{"formula": "ThTa26Mo4Pb3", "sg": "Cmmm", "xc": "ML-DFT (r2SCAN)", "interband ε2 (1 eV)": 42.1}
{"formula": "monoclinic Y6GeC2Te3", "sg": "No. 12", "xc": "ML-DFT (r2SCAN)", "interband ε2 (1 eV)": 7.7}
{"formula": "orthorhombic TeHf2CuP4", "sg": "No. 63", "xc": "ML-DFT (r2SCAN)", "interband ε2 (1 eV)": 19.4}
{"formula": "monoclinic V9BiPtSe10S12", "sg": "No. 12", "xc": "ML-r2SCAN+rVV10", "interband ε2 (1 eV)": 11.8}
{"formula": "tetragonal BaZr2Bi2", "sg": "No. 139", "xc": "ML-r2SCAN+rVV10", "interband ε2 (1 eV)": 10.3}
{"formula": "Fe9Ag2Au", "sg": "P-1", "xc": "ML-DFT (r2SCAN)", "interband ε2 (1 eV)": 27.1}
{"formula": "tetragonal SrRhIr", "sg": "No. 129", "xc": "ML-r2SCAN+rVV10", "interband ε2 (1 eV)": 27.3}
{"formula": "monoclinic Ba10Ta6V3Hg2B6", "sg": "No. 9", "xc": "ML-DFT (r2SCAN)", "interband ε2 (1 eV)": 26.1}